Machine-learning estimates, not calculations

According to surrogate r2SCAN+rVV10, a film of B2 ErMg(111) on hexagonal magnesium(0001) has a work of separation of 1.71 J/m². At the surrogate r2SCAN+rVV10 level, a film of cubic lanthanum monotelluride (100) on fcc silver(100) shows a work of separation of 1.19 J/m². According to surrogate r2SCAN+rVV10, titanium nitride (001) bonded to indium oxide (011̄2) (corundum type) (remark: this method failed a lab check: a work of adhesion's change between two substrates) has a work of separation of 2.18 J/m². At the surrogate r2SCAN+rVV10 level, a film of 1T-PtTe₂(0001) on fcc actinium(111) shows a work of separation of 1.98 J/m². At the surrogate r2SCAN+rVV10 level, a film of cubic ZrIr₃(100) on monoclinic zinc diarsenide (100) (remark: this method failed a lab check: work of separation) shows a work of separation of 2.89 J/m². According to surrogate r2SCAN+rVV10, a film of rhombohedral yttrium iodide (0001) on tetragonal tellurium dioxide (110) has a work of separation of 0.19 J/m². According to surrogate r2SCAN+rVV10, a film of grossite calcium dialuminate (100) on tetragonal zinc cyanamide (100) has a work of separation of 1.02 J/m². According to surrogate r2SCAN+rVV10, a film of orthorhombic SrNbO₃(010) on tetragonal Ba₂ZrO₄(001) (remark: this method failed a lab check: work of separation) has a work of separation of 2.93 J/m². According to surrogate r2SCAN+rVV10, a film of cubic cobalt monosilicide (110) on tetragonal silver aluminum selenide (101) (remark: this method failed a lab check: work of separation) has a work of separation of 1.2 J/m². According to surrogate r2SCAN+rVV10, a film of rock-salt erbium arsenide (100) on tetragonal germanium dioxide (100) (remark: this method failed a lab check: work of separation) has a work of separation of 0.9 J/m². According to surrogate r2SCAN+rVV10, a film of trigonal actinium oxide (0001) on cubic cesium hexafluorogermanate (111) has a work of separation of 0.45 J/m². At the surrogate r2SCAN+rVV10 level, I4/mmm In(101) on C2/c GdNbO4(010) (remark: this method failed a lab check: work of separation) shows a work of separation of 0.41 J/m². At the surrogate r2SCAN+rVV10 level, a film of CrB-type tantalum monoboride (001) on tetragonal copper dialuminide (110) shows a work of separation of 4.21 J/m². At the surrogate r2SCAN+rVV10 level, a film of bcc tantalum(110) on cubic copper(I) bromide (111)A (remark: this method failed a lab check: work of separation) shows a work of separation of 2.05 J/m². According to surrogate r2SCAN+rVV10, Tl(0001) on B-ended ScB2(0001) (aluminium diboride structure) (remark: this method has passed no lab check, and failed one on pairs that react) has a work of separation of 1.96 J/m². At the surrogate r2SCAN+rVV10 level, P-4m2 AlInAs2(112) [zincblende (110)] on R-3 Ba2BiSbO6(10-14) shows a work of separation of 1.24 J/m². At the surrogate r2SCAN+rVV10 level, Pnma MoO3(100) on P-4m2 Ga2AsP(100) [zincblende (110)] shows a work of separation of 0.46 J/m². At the surrogate r2SCAN+rVV10 level, a film of cubic gallium antimonide (110) on rhombohedral KLaO₂(101̄4) shows a work of separation of 0.37 J/m². At the surrogate r2SCAN+rVV10 level, a film of hexagonal Ta₂GaC(0001) on monoclinic zinc metasilicate (100) (remark: this method failed a lab check: work of separation) shows a work of separation of 2.52 J/m². According to surrogate r2SCAN+rVV10, a film of δ-NbN(100) on tetragonal niobium arsenide (101) has a work of separation of 1.94 J/m². According to surrogate r2SCAN+rVV10, a film of marcasite-type nickel diantimonide (010) on fluorite calcium fluoride (111) (remark: this method failed a lab check: work of separation) has a work of separation of 0.21 J/m². According to surrogate r2SCAN+rVV10, P63/mmc InGaO3(0001) on R-3 CrBr3(0001) has a work of separation of 0.28 J/m². At the surrogate r2SCAN+rVV10 level, a film of cubic ruthenium monosilicide (100) on cubic cadmium telluride (100) shows a work of separation of 1.28 J/m². According to surrogate r2SCAN+rVV10, a film of cubic cobalt(II) oxide (100) on orthorhombic lanthanum yttrium oxide (100) has a work of separation of 1.14 J/m². According to surrogate r2SCAN+rVV10, a film of hexagonal palladium silicide (101̄0) on tetragonal Y₂BiO₂(101) has a work of separation of 1.45 J/m². At the surrogate r2SCAN+rVV10 level, a film of fcc gold(100) on tetragonal zirconia(001) (remark: this method failed a lab check: work of separation) shows a work of separation of 0.65 J/m². At the surrogate r2SCAN+rVV10 level, a film of bcc tungsten(110) on hexagonal copper scandium oxide (101̄0) (remark: this method failed a lab check: work of separation) shows a work of separation of 1.77 J/m². According to surrogate r2SCAN+rVV10, a film of cubic nickel monoaluminide (110) on rhombohedral gallium fluoride (101̄4) (remark: this method failed a lab check: work of separation) has a work of separation of 1.5 J/m². According to surrogate r2SCAN+rVV10, I-42m Ag2ZnSnS4(001) on R-3m NaScO2(0001) has a work of separation of 1.21 J/m². According to surrogate r2SCAN+rVV10, a film of tetragonal AlInAs₂(001) [zincblende (100)] on cubic copper(I) iodide (100) has a work of separation of 1.09 J/m². According to surrogate r2SCAN+rVV10, a film of cubic lanthanum hexaboride (111) on antiperovskite Ti₃InN(100) has a work of separation of 2.46 J/m². At the surrogate r2SCAN+rVV10 level, a film of fcc copper(110) on trigonal zirconium disulfide (0001) (remark: this method failed a lab check: work of separation) shows a work of separation of 1.22 J/m².